Within ML-r2SCAN, amorphous S65Y20Al15 oxynitride with 31% N (remark: a learned potential made the glass) is found to have an estimated gap with tail states of 3.24 eV.